* amorphous Mo54Hf46 oxide: ML-r²SCAN with HSE06's shift (remark: a learned potential made the glass; this method failed a lab check) estimated Tauc-plot optical bandgap 4.01 eV
* hexagonal Co2 Rh3 Zn3 (space group P-6m2): ML-r2SCAN B0 187 GPa
* I41md TaAs(101) on I-42d MgSiAs2(110): ML-r²SCAN+rVV10 (remark: this method failed a lab check) ideal work of separation 1.78 J/m2
* rhombohedral Ag2 Pt7 Y3 (space group R-3m): ML-r2SCAN ωp 3.09 eV
* tetragonal ordered Ba0.75Ca0.25S(111) surface (space group P4/mmm), from the bulk band edges: ML-r²SCAN+rVV10 IP 4.55 eV
* C2/m Nb2Se(001) on Fm-3m Pb(111): ML-r²SCAN+rVV10 (remark: this method failed a lab check) ideal work of separation 0.94 J/m2
* triclinic Bi2 Po1 Sb6 Se3 Te2 (space group P-1), at 300 K: ML-r2SCAN isotope-pure lattice thermal conductivity (LTC) 1.12 W m-1 K-1
* rhombohedral thallium bismuth selenide (TlBiSe2) (space group R-3m), temperature: 300: ML-r2SCAN Tr(κL)/3 of the isotopically pure material at 300 K (BTE, r2SCAN functional) 0.95 W m-1 K-1
* YRh2 on top of AlGaN2(0001): ML-r2SCAN γ_int 0.93 J/m2
* CsB2S4 (space group Fd-3m), (100) surface: ML-r2SCAN H adsorption energy (r2SCAN) -0.28 eV
* CsBe2PH2 (space group Cmcm): ML-r2SCAN formation enthalpy -0.44 eV per atom
* monoclinic Ba1 Ge1 Se4 Sr1 (space group P21/m): ML-r²SCAN+rVV10 electron effective mass m* 0.67 m0
* SrxPb1−xZrO3 (x = 0.5)/SrZrxTi1−xO3 (x = 0.75) on BaZr0.75Sn0.25O3(001): an ML model of a dielectric-dependent hybrid + spin-orbit coupling (remark: this method failed a lab check) conduction band offset ΔEc (positive if lower in Sr0.5Pb0.5ZrO3) -0.72 eV
* amorphous Ge0.9Al0.1O1.95 on monolayer WSe2: ML-r²SCAN with hybrid band edges (remark: a learned potential made the glass; this method failed a lab check) conduction band offset ΔEc (positive if lower in WSe2) -0.05 eV
* Si1−xGex (x = 0.9375)/Al0.5625Ga0.4375As0.625Sb0.375 on InP(110): ML-HSE06 + spin-orbit coupling (remark: this method failed a lab check) conduction band offset ΔEc (positive if lower in Si0.0625Ge0.9375) 0.83 eV
* Im-3m W(110) on P21/c TaON(100): ML-r²SCAN+rVV10 (remark: this method failed a lab check) ideal work of separation 2.78 J/m2
* β-Al1.5In0.25Ga0.25O3/β-AlxIn1−xGaO3 (x = 0.75) on β-Al0.75In0.5Ga0.75O3(010): an ML model of a dielectric-dependent hybrid + spin-orbit coupling (remark: this method failed a lab check) conduction band offset ΔEc (positive if lower in β-Al1.5In0.25Ga0.25O3) -0.42 eV
* orthorhombic Mo6 N3 Sc3 Si1 Te1 (space group Pnma): ML-r²SCAN+rVV10 ωp 2.36 eV
* amorphous 44.9Al2O3·42.1La2O3·13.1HfO2: ML-r²SCAN+rVV10 (remark: a learned potential made the glass) mass per unit volume 5.27 g/cm³
* orthorhombic Na1 Nb1 O4 (space group F222): ML-HSE06 estimated band gap 4.23 eV
* trigonal C4 Sc3 Se14 Ta8 Tl2 (space group P-3): ML-r2SCAN B0 39.6 GPa
* orthorhombic Au1 Cd1 Cu3 In4 Ti4 (space group Cmmm): ML-HSE06 estimated band gap 0.00 eV
* hexagonal Ag3 Cu2 F4 Se1 (space group P63/mmc): ML-r2SCAN estimated band gap 0.00 eV
* orthorhombic Ba5 Sb4 (space group Ibam), neutral vacancy on the Ba sublattice, Ba-rich: ML-r²SCAN+rVV10 energy of formation 3.42 eV